Calculated results with some random noise added

[approximate HSE06] 4H-SiC (P63mc), Si on C's site next to vanadium (V, which isn't a vacancy) on Si's site: binding energy (positive if they attract) (Si_C(+1) + vanadium_Si(+1) → Si_C–vanadium_Si(+2)) = 1.48 eV